Predictions of a model fitted to DFT for possibly hypothetical materials (not first-principles results)

| crystal | symmetry | system | functional | remark | result |
|---|---|---|---|---|---|
| triclinic Mg2VB2AsO10 | P-1, No. 2 | - | ML-DFT-r2SCAN | without LO-TO splitting | highest-frequency Γ mode without LO–TO splitting 1252 cm^-1 |
| tetragonal AgAl3As2Te2 | P-4m2, No. 115 | - | ML-DFT-HSE06 | without LO-TO splitting | highest-frequency Γ mode without LO–TO splitting 383 cm^-1 |
| rhombohedral Ca2LuSbO6 | R-3, No. 148 | Ca(Sb) | ML-DD-RSH-CAM | further charges may be stable | (0/1-) CTL above the VBM 2.21 eV |
| Hf7N8 | P-1 | (212) surface | ML-DFT-r2SCAN | - | meta-GGA (r2SCAN) adsorption energy for *H -0.40 eV |